{"formula": "Bi(0001)/SnS monolayer", "xc": "ML-r2SCAN+rVV10", "work per unit area to rigidly separate the interface [J/m²]": 0.4}
{"formula": "NbSe2/ZrS3 monolayer", "xc": "ML-r2SCAN+rVV10", "work per unit area to rigidly separate the interface [J/m²]": 0.3}
{"formula": "monolayer BiOBr on Ti(0001)", "xc": "ML-r2SCAN+rVV10", "work per unit area to rigidly separate the interface [J/m²]": 2.5}
{"formula": "In(101)/WSSe monolayer (S side down)", "xc": "ML-r2SCAN+rVV10", "work per unit area to rigidly separate the interface [J/m²]": 0.4}
{"formula": "In(101)/ZrNCl monolayer", "xc": "ML-r2SCAN+rVV10", "work per unit area to rigidly separate the interface [J/m²]": 0.3}
{"formula": "PdBi2/InSe monolayer", "xc": "ML-r2SCAN+rVV10", "work per unit area to rigidly separate the interface [J/m²]": 0.3}
{"formula": "Pb(111)/MoSSe monolayer (S side down)", "xc": "ML-r2SCAN+rVV10", "work per unit area to rigidly separate the interface [J/m²]": 0.5}
{"formula": "IrO2(110)/antimonene monolayer", "xc": "ML-r2SCAN+rVV10", "work per unit area to rigidly separate the interface [J/m²]": 2.4}
{"formula": "IrTe2/WSi2N4 monolayer", "xc": "ML-r2SCAN+rVV10", "work per unit area to rigidly separate the interface [J/m²]": 0.3}
{"formula": "Nb(110)/h-BN monolayer", "xc": "ML-r2SCAN+rVV10", "work per unit area to rigidly separate the interface [J/m²]": 1.0}
{"formula": "Pt(110)/phosphorene monolayer", "xc": "ML-r2SCAN+rVV10", "work per unit area to rigidly separate the interface [J/m²]": 3.7}
{"formula": "monolayer WSSe (S side down) on HfTe2", "xc": "ML-r2SCAN+rVV10", "work per unit area to rigidly separate the interface [J/m²]": 0.3}
{"formula": "NiSi2(111)/antimonene monolayer", "xc": "ML-r2SCAN+rVV10", "work per unit area to rigidly separate the interface [J/m²]": 0.8}
{"formula": "Au(100)/BiOCl monolayer", "xc": "ML-r2SCAN+rVV10", "work per unit area to rigidly separate the interface [J/m²]": 0.4}
{"formula": "TiTe2/PbI2 monolayer", "xc": "ML-r2SCAN+rVV10", "work per unit area to rigidly separate the interface [J/m²]": 0.2}
{"formula": "monolayer HfSe2 on Al(100)", "xc": "ML-r2SCAN+rVV10", "work per unit area to rigidly separate the interface [J/m²]": 0.4}